Estimates from a network trained on simulations for known or invented materials.

compound	symmetry	theory	result
C6H8BrN	Pnma, No. 62	ML-r²SCAN	ε_inf 2.86
O3SnZr	Pnma, No. 62	ML-r²SCAN	r2SCAN electronic dielectric constant 5.94
As3In5S3	Cm, No. 8	ML-HSEsol	ε_inf 7.70
CaMn2(P2O7)2	P-1	ML-HSE	ε_inf 2.98
Sr2ThSi4O12	P4/nbm	ML-r²SCAN	ε_inf 2.97
HfLiS4Sc	Imma, No. 74	ML-HSE	ε_inf 5.67
O4SSr	Cmcm, No. 63	ML-r²SCAN	ε_inf 2.47
CsF3Mg	Pm-3m, No. 221	ML-r²SCAN	r2SCAN electronic dielectric constant 2.29
SrCuScTeSe2	Cmcm	ML-r2SCAN and r2SCAN+rVV10	ε_inf 8.2
chalcopyrite CdSb2Si	-	ML-HSEsol	ε_inf 13.6
HfO6Se2	P-3, No. 147	ML-r²SCAN	ε_inf 3.44
Ca2MgO3	Immm, No. 71	ML-HSE	ε_inf 3.29
HfS6Zn4	P2/m, No. 10	ML-HSEsol	ε_inf 5.72
K7Sb3Se2Te9Tl3V	Pna2_1, No. 33	ML-r²SCAN	ε_inf 7.49
BaSb2Te4	Fdd2, No. 43	ML-r2SCAN and r2SCAN+rVV10	ε_inf 14.4
B6O12SZn4	I-43m, No. 217	ML-r²SCAN	ε_inf 3.26
O6Ra2ScTa	P-3m1, No. 164	ML-PBE0	ε_inf 4.17
GeO11SSrV2	P2_1/c, No. 14	ML-r²SCAN	r2SCAN electronic dielectric constant 3.62
Ba3In2Ni5O11	F-43m, No. 216	ML-r²SCAN	ε_inf 4.93
Fe2S3	P2_1/c, No. 14	ML-HSE	ε_inf 9.1
CaF6SrZn	P-31c, No. 163	ML-r²SCAN	ε_inf 2.07
In4MgO4P4Sr3	P3, No. 143	ML-r²SCAN	ε_inf 6.45
AsCsGeO4	Pnma, No. 62	ML-HSE	ε_inf 2.73
S6TiZr2	Pbcn, No. 60	ML-r²SCAN	r2SCAN electronic dielectric constant 11.2
KNdS4Si	P2_1, No. 4	ML-r²SCAN	r2SCAN electronic dielectric constant 4.36
B2Ba2Se12SrTi3	Cm, No. 8	ML-HSE	ε_inf 7.89
F3Y	P6_3/m, No. 176	ML-r²SCAN	ε_inf 2.35
AgGaO2	R-3m	ML-r²SCAN	ε_inf 5.61
In2AlP3	P3m1	ML-r²SCAN	r2SCAN electronic dielectric constant 8.8
Mn2V2P4S16Cl3F	P3m1	ML-r2SCAN+U and HSE06	ε_inf 4.88
Sr6PtTi5O18	C2/m	ML-HSE	ε_inf 5.21
AgAsN2	I-42d, No. 122	ML-r²SCAN	r2SCAN electronic dielectric constant 6.58